Estimates for ideal, clean interfaces

the Sr(001)/Y-terminated YB2(11−21) interface was studied in ML-estimated r²SCAN+rVV10 (remark: this method has passed no lab check, and failed one on pairs that react), where its work of separation (WoS) equals 1.05 J/m².
Cs2ZrCl6(110) grown on cubic CdS(110) was studied in ML-estimated r²SCAN+rVV10, where its work of interfacial separation equals 0.18 J/m².